crystal; symmetry; case; method; remark; result
CdGaSbSe; R3m; Mg-on-Cd substitution, at the chemical potential limit most favorable to the defect; ML-r²SCAN+rVV10 with HSE06 band edges; further charges may be stable; formation energy with Fermi level in mid gap 0.46 eV
Ba4Bi2O; I4mm; La-on-Ba substitution, at the chemical potential limit most favorable to the defect; ML-r²SCAN+rVV10 with HSE06 band edges; further charges may be stable; formation energy with Fermi level in mid gap -0.28 eV
Sr5Sn2P6; Pbam; Zn-on-Sr substitution; an ML model of the study of a defect (r²SCAN, against HSE06's band edges); further charges may be stable; defect's formation energy in mid-gap, under the growth that favours it 1.37 eV
CoInNbO4; R3m; Ni-on-Co substitution, at the chemical potential limit most favorable to the defect; ML-r²SCAN with HSE06 band edges; further charges may be stable; formation energy with Fermi level in mid gap 0.46 eV
Ba2Sr3As4; P2_1/c; Pd-on-As substitution, at the chemical potential limit most favorable to the defect; ML-r²SCAN+rVV10 with HSE06 band edges; further charges may be stable; formation energy with Fermi level in mid gap 1.05 eV
MgCl2·6H2O; C2/m; Mg on H's site, in the growth that favours it most; ML-r²SCAN with HSE06 band edges; further charges may be stable; formation energy with Fermi level in mid gap 1.90 eV
SrCuAs; P6_3/mmc; Te-on-As substitution, at the chemical potential limit most favorable to the defect; ML-r²SCAN with HSE06 band edges; further charges may be stable; formation energy with Fermi level in mid gap 1.60 eV
Ge; Fd-3m; interstitial Cu; an ML model of the study of a defect (r²SCAN, against HSE06's band edges); further charges may be stable; defect's formation energy in mid-gap, under the growth that favours it 1.58 eV
Zn4Ag4AsP3S16; Cmcm; Ag-on-Zn antisite, at the chemical potential limit most favorable to the defect; ML-r²SCAN+rVV10 with HSE06 band edges; further charges may be stable; formation energy with Fermi level in mid gap -0.17 eV
KCu3Te2; C2/m; K-site vacancy, at the chemical potential limit most favorable to the defect; ML-r²SCAN with HSE06 band edges; further charges may be stable; formation energy with Fermi level in mid gap -0.53 eV
CuAlW2O8; P2/c; Rh-on-Cu substitution, at the chemical potential limit most favorable to the defect; ML-r²SCAN with HSE06 band edges; further charges may be stable; formation energy with Fermi level in mid gap 1.42 eV
HfO2; P4_12_12; H in an interstitial position, at the chemical potential limit most favorable to the defect; ML-r²SCAN with HSE06 band edges; further charges may be stable; formation energy with Fermi level in mid gap 1.18 eV
ZrTi2O5; C2/c; Ta-on-Zr substitution, at the chemical potential limit most favorable to the defect; ML-r²SCAN with HSE06 band edges; further charges may be stable; formation energy with Fermi level in mid gap 0.04 eV
Ag3AsS4; Pmn21; interstitial Ca; an ML model of the study of a defect (r²SCAN, against HSE06's band edges); further charges may be stable; defect's formation energy in mid-gap, under the growth that favours it 2.08 eV
SnTe; P2_13; Li in an interstitial position; an ML model of the study of a defect (r²SCAN+rVV10, against HSE06's band edges); further charges may be stable; defect's formation energy in mid-gap, under the growth that favours it 0.66 eV
As2Se2S; P1; H in an interstitial position; an ML model of the study of a defect (r²SCAN+rVV10, against HSE06's band edges); further charges may be stable; defect's formation energy in mid-gap, under the growth that favours it 1.26 eV
SrSeO3; P2_1/m; H in an interstitial position, at the chemical potential limit most favorable to the defect; ML-r²SCAN with HSE06 band edges; further charges may be stable; formation energy with Fermi level in mid gap 1.23 eV
Cs2CaSnI6; P2_1/c; H in an interstitial position; an ML model of the study of a defect (r²SCAN+rVV10, against HSE06's band edges); further charges may be stable; defect's formation energy in mid-gap, under the growth that favours it 1.83 eV
Mg3Hg9Se4S8; P-3m1; native Hg interstitial, at the chemical potential limit most favorable to the defect; ML-r²SCAN+rVV10 with HSE06 band edges; further charges may be stable; formation energy with Fermi level in mid gap 0.26 eV
Ca2P2S6; P2_1/c; H in an interstitial position, at the chemical potential limit most favorable to the defect; ML-r²SCAN with HSE06 band edges; further charges may be stable; formation energy with Fermi level in mid gap 1.75 eV
LiCuAl2S4; C2/c; Li vacancy, in the growth that favours it most; ML-r²SCAN with HSE06 band edges; further charges may be stable; formation energy with Fermi level in mid gap -0.35 eV
Pb2P2S6; P2_1/c; C-on-S substitution, at the chemical potential limit most favorable to the defect; ML-r²SCAN+rVV10 with HSE06 band edges; further charges may be stable; formation energy with Fermi level in mid gap 2.94 eV
AgInW2O8; P2/c; Mn-on-Ag substitution, at the chemical potential limit most favorable to the defect; ML-r²SCAN with HSE06 band edges; further charges may be stable; formation energy with Fermi level in mid gap 0.51 eV
PbLa2ZrO7; Imma; native La interstitial, at the chemical potential limit most favorable to the defect; ML-r²SCAN with HSE06 band edges; further charges may be stable; formation energy with Fermi level in mid gap 3.41 eV
Ag2PSe3; P2_12_12_1; Bi-on-Se substitution, at the chemical potential limit most favorable to the defect; ML-r²SCAN with HSE06 band edges; further charges may be stable; formation energy with Fermi level in mid gap 1.57 eV
K2TlY2ScS6; C2/m; Sc-on-Y antisite, at the chemical potential limit most favorable to the defect; ML-r²SCAN with HSE06 band edges; further charges may be stable; formation energy with Fermi level in mid gap -0.02 eV
In3AlP4; P-43m; O-on-P substitution, at the chemical potential limit most favorable to the defect; ML-r²SCAN+rVV10 with HSE06 band edges; further charges may be stable; formation energy with Fermi level in mid gap 3.04 eV
Ca2SiS4; I4/mmm; interstitial S, in the growth that favours it most; ML-r²SCAN with HSE06 band edges; further charges may be stable; formation energy with Fermi level in mid gap 0.97 eV
Cu2TiSe3; Cc; native Cu interstitial, at the chemical potential limit most favorable to the defect; ML-r²SCAN with HSE06 band edges; further charges may be stable; formation energy with Fermi level in mid gap 0.48 eV
Cd2HgTe3; Cc; Hg-on-Cd antisite, at the chemical potential limit most favorable to the defect; ML-r²SCAN+rVV10 with HSE06 band edges; further charges may be stable; formation energy with Fermi level in mid gap 0.05 eV
CoPO4; I4_1/amd; Ar in an interstitial position; an ML model of the study of a defect (r²SCAN, against HSE06's band edges); further charges may be stable; defect's formation energy in mid-gap, under the growth that favours it 5.48 eV
Cu2ZnSiSe4; Pmn21; Ho on Cu's site; an ML model of the study of a defect (r²SCAN, against HSE06's band edges); further charges may be stable; defect's formation energy in mid-gap, under the growth that favours it 3.22 eV